Please note that all values here are machine-learned estimates of the indicated method's results, not actual calculations or measurements. Some random noise has been added.

Property: work of adhesion (energy per area to part the interface into relaxed surfaces, leaving the impurity where the energy is lower); system: the Pd(001)/C-ended WC(0001) interface with boron at 0.67 monolayer coverage (remark: not checked against measurements); ML-predicted DFT-r2SCAN value: about 2.3 J/m².
Next is the Sn(100)/B-ended ScB2(11-21) boundary decorated with chlorine at a coverage of 1/2 ML (remark: not checked against measurements), where ML-predicted DFT-r2SCAN puts the relaxed work of separation (cost per unit area of detaching the film, with the impurity on the more favourable face) at about 0.46 J/m².
As for tetragonal zirconia-structured ZrO2(001) coated with Ag(111), with an amount of oxygen equivalent to 0.72 ML at the boundary (remark: this method failed a lab check: a work of adhesion's change between two substrates), the relaxed work of separation (impurity left on the energetically preferred surface) with ML-predicted r²SCAN+rVV10 comes out at 0.7 J/m².
The ML-predicted DFT-r2SCAN result for the separation energy per unit area (after relaxation, impurity kept on the side that minimizes the energy) of Mo(110)/TiN(110) with hydrogen at an areal density of 3.3 nm^-2 between film and substrate (remark: not checked against measurements) is about 3.0 J/m².
Based on ML-predicted DFT-r2SCAN, the interfacial work of separation for Au(111) on C49-structured TiSi2(010) with 7.2 silicon atoms per square nanometre trapped beneath the film (remark: not checked against measurements) is estimated at 1.6 J/m².
For polar orthorhombic hafnia-structured ZrO2(210) coated with TiAl(101), with manganese at 7.8 atoms per nm² at the boundary (remark: not checked against measurements), we find the ML-predicted DFT-r2SCAN relaxed adhesion energy (work per area to split the interface, minimized over which surface keeps the impurity) to be 1.66 J/m².
Note that the ML-predicted DFT-r2SCAN interfacial work of separation (both surfaces relaxed, impurity retained by the one that binds it more strongly) for an overlayer of Ni(111) on α-silicon nitride-structured Si3N4(0001) with 11.6 nitrogen atoms per square nanometre at the buried interface (remark: not checked against measurements) is 2.00 J/m².
In the ML-predicted DFT-r2SCAN description of the Pd(001)/Y2O3(110) interface after the addition of sulfur at 0.60 monolayer coverage (remark: not checked against measurements), the relaxed work of adhesion is 0.3 J/m².
